{"compound": "Sc5In5Se2S6", "space_group": "P2/m", "method": "ML-r²SCAN+rVV10", "plasma frequency [eV]": 2.9}
{"compound": "Hf2Pd3", "space_group": "I4/mmm", "method": "ML-r2SCAN meta-GGA", "plasma frequency [eV]": 4.3}
{"compound": "HfZrMnPd", "space_group": "F-43m", "method": "ML-r2SCAN meta-GGA", "plasma frequency [eV]": 4.5}
{"compound": "HfTiSb2As3", "space_group": "R3", "method": "ML-r2SCAN meta-GGA", "plasma frequency [eV]": 3.0}